Estimated by a model fitted to DFT

compound	space group	system	theory	result
monoclinic HfO2	P21/c	In occupying one Hf site in the first coordination shell of As occupying one O site	surrogate HSE06	binding energy for As_O(+3) + In_Hf(-1) → As_O–In_Hf(+2) 1.43 eV
wurtzite AlN	-	O substituting for N paired with a Mn atom at an interstitial site	ML-HSE06	binding energy of the +3 complex -1.31 eV
diamond cubic Si	Fd-3m	Mn_i defect immediately neighbouring the Si interstitial	ML-predicted HSE06	binding energy (positive if they attract) (Mn_i(+1) + Si_i(0) → Mn_i–Si_i(+1)) 2.3 eV
cubic In2O3	-	complex of an extra Be atom between lattice sites and Cd on the In sublattice at nearest-neighbour separation	ML-predicted HSE06	energy lowering upon pairing, Cd_In(-1) + Be_i(+2) → Cd_In–Be_i(+1) 1.26 eV
beta-Si3N4	-	B on Si's site next to Nb on Si's site	estimated HSE06	binding energy for B_Si(0) + Nb_Si(+1) → B_Si–Nb_Si(+1) 0.29 eV
Hf0.5Zr0.5O2 in hafnia's polar orthorhombic form, with Hf and Zr in alternate (001) planes	-	B atom occupying a Hf site paired with a Co interstitial	estimated HSE06	binding energy associated with B_Hf(0) + Co_i(+4) → B_Hf–Co_i(+4) 2.16 eV
In0.5Ga0.5As, with In and Ga in alternate (001) planes (the real alloy is mostly random)	-	substitutional cadmium on the indium sublattice next to a gallium vacancy	surrogate HSE06	binding energy of the complex formed via Cd_In(-1) + v_Ga(-1) + 2 h⁺ → Cd_In–v_Ga(0) 0.27 eV
β-Ga2O3	-	nearest-neighbour pair of P substituting for O and an extra H atom between lattice sites	ML-HSE06	binding energy of the pair in charge state 0 0.98 eV
α-Al2O3	-	substitutional Li on the Al sublattice next to an extra, interstitial Cl atom	ML-HSE06	binding energy (positive if they attract) (Li_Al(+1) + Cl_i(+2) → Li_Al–Cl_i(+3)) 1.37 eV
α-Ge	-	Ca substituting for Ge as a nearest neighbour of substitutional N on the Ge site	ML-estimated HSE06	binding energy for E_F pinned at the valence band's top 1.88 eV
α-quartz SiO2	-	complex of one H atom in an interstitial position and a single C interstitial at nearest-neighbour separation	ML-predicted HSE06	E_B (neutral) 3.37 eV
4H-SiC	-	Mg at a site normally held by Si immediately neighbouring interstitial Li	estimated HSE06	complex binding energy with E_F at mid-gap 1.63 eV
hexagonal La2O3	-	one Cr atom in an interstitial position in the first coordination shell of F occupying one O site	surrogate HSE06	binding energy (positive if they attract) (F_O(+1) + Cr_i(0) → F_O–Cr_i(+1)) 0.14 eV
cubic Y2O3	Ia-3	Zn substituting for Y with an extra N atom between lattice sites as its nearest neighbour	ML-estimated HSE06	E_B (neutral) 2.7 eV
quartz-type GeO2	-	tantalum on the germanium site paired with an extra, interstitial lithium atom	ML-predicted HSE06	complex binding energy for total charge +2 -0.61 eV
zinc-blende GaAs	-	Fe on the Ga site next to K in place of one Ga atom	surrogate HSE06	binding energy (positive if they attract) (Fermi level at the valence band's top) 0.42 eV